Estimated by a model fitted to DFT

[estimated HSE06] tetragonal rutile SnO2, Ca_Sn–In_Sn pair: binding energy E_b (Ca_Sn⁺¹ + In_Sn⁰ -> (Ca_Sn-In_Sn)⁺¹, positive = bound) = 1.03 eV
[surrogate HSE06] AlN, Co_i–O_i pair (remark: shallow levels aren't counted): (+1/0) CTL above the VBM = 2.61 eV
[ML-estimated HSE06] wurtzite BeO (space group P6_3mc), Ni_Be–Te_O pair: binding energy E_b (Ni_Be⁰ + Te_O⁺¹ -> (Ni_Be-Te_O)⁺¹, positive = bound) = 1.44 eV
[estimated HSE06] cubic Sc2O3 (space group Ia-3), Hf_Sc–Sn_Sc pair (remark: shallow levels aren't counted): (+2/0) CTL above the VBM = 4.05 eV
[ML-HSE06] bixbyite In2O3 (space group Ia-3), Hf on In's site next to Sc on In's site (remark: shallow levels aren't counted): (+2/+1) CTL below the CBM = 2.51 eV
[surrogate HSE06] GaSb, Ru interstitial migration, +2 charge state: migration barrier = 1.23 eV
[surrogate HSE06] α-quartz GeO2 (space group P3_121), Mn_Ge–Ti_Ge pair: binding energy E_b (Mn_Ge⁺¹ + Ti_Ge⁰ -> (Mn_Ge-Ti_Ge)⁺¹, positive = bound) = 0.25 eV
[ML-predicted HSE06] alpha-quartz SiO2, Sn_Si–V_Si pair (remark: shallow levels aren't counted): (-1/-2) CTL above the VBM = 4.95 eV
[ML-predicted HSE06] Ge, V_Ge–Fe_i pair: binding energy E_b (V_Ge⁻² + Fe_i⁺¹ -> (V_Ge-Fe_i)⁻¹, positive = bound) = 1.79 eV
[ML-estimated HSE06] ordered Hf0.5Zr0.5O2 (space group Pc), La_Hf–V_Hf pair, atomically ordered alloy: binding energy E_b (Fermi level at the host's own trapped hole's level, positive = bound) = 1.35 eV
[ML-predicted r²SCAN] hexagonal La2O3 (space group P-3m1), O-vacancy-assisted migration of O-site Cl, +1 charge state: migration barrier = 2.6 eV
[surrogate HSE06] m-ZrO2, C_Zr–Ge_Zr pair: binding energy E_b (C_Zr⁺² + Ge_Zr⁺¹ -> (C_Zr-Ge_Zr)⁺³, positive = bound) = 0.79 eV